{"compound": "Ga2Ti2O7", "space_group": "C2/m, no. 12", "system": "(1 1 1) surface", "method": "ML-r²SCAN", "adsorption energy of H by r2SCAN [eV]": -0.01}
{"compound": "Pd4Pt4Au", "space_group": "I4/mmm, no. 139", "system": "(1 1 1) surface", "method": "ML-r²SCAN", "adsorption energy of H2O by r2SCAN [eV]": -0.60}
{"compound": "ErNiGe2", "space_group": "Immm, no. 71", "system": "(1 0 1) surface", "method": "ML-r²SCAN", "adsorption energy of CO by r2SCAN [eV]": -1.59}
{"compound": "ScCu2O4", "space_group": "C2/c, no. 15", "system": "(1 1 1) surface", "method": "ML-RPBE", "adsorption energy of OH by RPBE [eV]": 0.45}
{"compound": "YMgZn4", "space_group": "P6/mmm, no. 191", "system": "(10-12) surface", "method": "ML-RPBE", "adsorption energy of O by RPBE [eV]": -1.53}
{"compound": "LaInO", "space_group": "P4/nmm, no. 129", "system": "(1 0 2) surface", "method": "ML-RPBE", "adsorption energy of OH by RPBE [eV]": -1.35}
{"compound": "Fe4NiAl5", "space_group": "Pmmm, no. 47", "system": "(1 0 1) surface", "method": "ML-RPBE", "adsorption energy of N by RPBE [eV]": -0.71}
{"compound": "Sr2MgZnHgTe5", "space_group": "P6_3/mmc, no. 194", "system": "(21-30) surface", "method": "an ML model of the study of adsorption in HSE06 (starting from r2SCAN+rVV10's structures)", "adsorption energy of O by HSE06 [eV]": 0.93}